Estimated by a model fitted to DFT

formula  space group  case  method  remark  result
bixbyite In2O3  Ia-3  Ta on In's site next to a vacancy of O  surrogate HSE06  -  binding energy (positive if they attract) (Ta_In(+2) + v_O(+2) → Ta_In–v_O(+4)) -1.39 eV
alpha-quartz SiO2  P3221  Ca on Si's site next to F on O's site  estimated HSE06  shallow levels aren't counted  transition level above valence band (-1/-3) 7.48 eV
diamond cubic Si  Fd3̄m, #227  Liᵢ–Pd_Si  ML-estimated HSE06  shallow levels aren't counted  transition level above valence band (+1/0) 0.49 eV
2H-MoS₂  -  Fᵢ–Ga_S  ML-predicted HSE06  -  binding energy (positive if they attract) (Fermi level at the valence band's top) 0.89 eV
2H-AlN  -  Y_Al–As_N  surrogate HSE06  -  binding energy (positive if they attract) (between neutral defects) -0.19 eV
monoclinic ZrO2  P21/c  Be on Zr's site next to Y on Zr's site  ML-estimated HSE06  -  binding energy (positive if they attract) (Be_Zr(+1) + Y_Zr(0) → Be_Zr–Y_Zr(+1)) 1.4 eV
zinc-blende GaAs  F-43m  Be on Ga's site next to Ca on Ga's site  ML-estimated HSE06  shallow levels aren't counted  transition level above valence band (-1/-2) 0.27 eV
wurtzite GaN  -  Gaᵢ–W_Ga  estimated HSE06  -  binding energy (positive if they attract) (W_Ga(0) + Ga_i(+1) + e⁻ → W_Ga–Ga_i(0)) 2.19 eV
cubic InP  F4̄3m, #216  Liᵢ–C_In  estimated HSE06  -  binding energy (positive if they attract) (C_In(-1) + Li_i(+1) → C_In–Li_i(0)) 0.89 eV
rutile TiO₂  -  P_Ti–C_Ti  ML-predicted HSE06  shallow levels aren't counted  transition level above valence band (+2/+1) 0.47 eV
Y2O3  Ia-3  As migration by the vacancy mechanism, bixbyite, on Y's site, paired with a vacancy of Y, charge -1  ML-r²SCAN  -  migration barrier 2.82 eV
4H-SiC  P63mc  Be on C's site next to F on C's site  ML-estimated HSE06  -  binding energy (positive if they attract) (Be_C(-1) + F_C(+1) → Be_C–F_C(0)) 2.3 eV
zinc blende ZnTe  -  Naᵢ–Hf_Zn  ML-HSE06  shallow levels aren't counted  transition level above valence band (+3/+1) 1.06 eV
θ-Al₂O₃  -  Cᵢ–Lu_Al  ML-predicted HSE06  -  binding energy (positive if they attract) (Fermi level at the conduction band's bottom) 0.83 eV
alpha-SnO  -  Crᵢ–Nb_Sn  estimated HSE06  -  binding energy (positive if they attract) (Nb_Sn(+1) + Cr_i(0) → Nb_Sn–Cr_i(+1)) 0.3 eV
zinc-blende CdTe  F-43m  I on Te's site next to a vacancy of Te  ML-HSE06  shallow levels aren't counted  transition level above valence band (+3/+1) 0.79 eV
rhombohedral YOF  -  diffusion of interstitial Ru, q = +2  ML-predicted r²SCAN  -  migration barrier 2.46 eV
wurtzite ZnO  -  Niᵢ–Cᵢ  ML-predicted HSE06  -  binding energy (positive if they attract) (C_i(+2) + Ni_i(+2) → C_i–Ni_i(+4)) -1.77 eV
rutile SnO₂  -  Crᵢ–Nb_Sn  ML-predicted HSE06  -  binding energy (positive if they attract) (Fermi level at mid-gap) -0.6 eV
polar orthorhombic HfO₂  Pca2₁, #29  Si_Hf–Sc_Hf  ML-HSE06  shallow levels aren't counted  transition level above valence band (+1/0) 0.73 eV
CuAu-I ordered In₀.₅Ga₀.₅As  P4̄m2, #115  Ca_Ga–C_As, ordered alloy  estimated HSE06  -  binding energy (positive if they attract) (C_As(-1) + Ca_Ga(-1) + h⁺ → C_As–Ca_Ga(-1)) 0.21 eV
ordered Hf₀.₅Zr₀.₅O₂  Pc, #7  Si_Hf–Li_Zr, ordered alloy  ML-estimated HSE06  shallow levels aren't counted  transition level below conduction band (0/-1) 4.36 eV
zinc blende BAs  -  diffusion of interstitial Mn, q = +2  estimated HSE06  -  migration barrier 1.99 eV
InGaZnO₄  P2/m, #10  Mn_Zn–La_In, ordered alloy  surrogate HSE06  shallow levels aren't counted  transition level above valence band (+2/+1) 0.45 eV